Output of a DFT surrogate for real and hypothetical materials:

| Compound | Theory | Remark | Electron barrier [eV] |
|---|---|---|---|
| hexagonal La(0001) on a SrZn₂As₂(101̄1) substrate | ML-r2SCAN+rVV10 with HSE06 band edges | this method failed a lab check | 0.36 |
| MoSi₂(101) on a PbZrO₃(011) substrate | ML-r2SCAN+rVV10 with HSE06 band edges | this method failed a lab check | 1.12 |
| P42/mnm MoO2(101) on F-43m ZnS(110), fit 2 | ML-r2SCAN+rVV10 with HSE06 band edges | this method failed a lab check | 1.31 |
| NdZn(110) on an As₂O₅(101) substrate | ML-r2SCAN+rVV10 with HSE06 band edges | this method failed a lab check; 4f levels left out | 0.03 |
| HoRh(100) on a rhombohedral MoS₂(0001) substrate | ML-r2SCAN+rVV10 with HSE06 band edges | this method failed a lab check; 4f levels left out | 0.57 |
| Fm-3m Rh2P(110) on P4/nmm SnO(001) | ML-r2SCAN+rVV10 with HSE06 band edges | this method failed a lab check | -0.13 |
| P21/m MoTe2(001) on R-3m KNdS2(10-14) | ML-r2SCAN+rVV10 with HSE06 band edges | this method failed a lab check; 4f levels left out | 2.15 |
| Immm Nb3B4(001) on R-3c AlF3(01-12), fit 4 | ML-r2SCAN+rVV10 with HSE06 band edges | this method failed a lab check | 2.72 |
| Fm-3m Pt(111) on C2/m CuNbO3(110) | ML-r2SCAN+rVV10 with HSE06 band edges | this method failed a lab check | 0.95 |
| Fm-3m Ag(110) on Cmc21 Rb2Se3(110) | ML-r2SCAN+rVV10 with HSE06 band edges | this method failed a lab check | 0.47 |
| V₂GaC(0001) on an InGaN₂(010) [wurtzite (10-10)] substrate | ML-r2SCAN+rVV10 with HSE06 band edges | this method failed a lab check | -0.13 |
| SrSn(010) on a CaPtF₆(011̄2) substrate | ML-r2SCAN+rVV10 with HSE06 band edges | this method failed a lab check | 1.12 |
| CoSi(110) on a PbF₄(001) substrate | ML-r2SCAN+rVV10 with HSE06 band edges | this method failed a lab check | -0.02 |
| TaO₂(100) on a MgGeO₃(110) substrate | ML-r2SCAN+rVV10 with HSE06 band edges | this method failed a lab check | 0.27 |
| NiSi₂(111) on a Sc₄C₃(110) substrate | ML-r2SCAN+rVV10 with HSE06 band edges | this method failed a lab check | 0.74 |
| LiGa(110) on a SrBi₂Ta₂O₉(100) substrate | ML-r2SCAN+rVV10 with HSE06 band edges | this method failed a lab check | 0.55 |
| WB(001) on a CaMoO₄(001) substrate | ML-r2SCAN+rVV10 with HSE06 band edges | this method failed a lab check | 0.65 |
| Ti(0001) on a BaCu₂O₂(101) substrate | ML-r2SCAN+rVV10 with HSE06 band edges | this method failed a lab check | 0.34 |
| TaB(010) on a rhombohedral MoS₂(0001) substrate | ML-r2SCAN+rVV10 with HSE06 band edges | this method failed a lab check | 0.57 |
| Pd₃Sn(111) on a GaF₃(011̄2) substrate | ML-r2SCAN+rVV10 with HSE06 band edges | this method failed a lab check | 0.79 |
| Nb₃Au(110) on a Cu₂ZnSnS₄(100) substrate | ML-r2SCAN+rVV10 with HSE06 band edges | this method failed a lab check | 0.46 |
| Pt(110) on a Mg₂GeO₄(110) substrate | ML-r2SCAN+rVV10 with HSE06 band edges | this method failed a lab check | 2.31 |
| NbSe₂(0001) on a TlF(001) substrate, fit 3 | ML-r2SCAN+rVV10 with HSE06 band edges | this method failed a lab check | 2.78 |
| Al(100) on a ZnSb(010) substrate | ML-r2SCAN+rVV10 with HSE06 band edges | this method failed a lab check | 0.53 |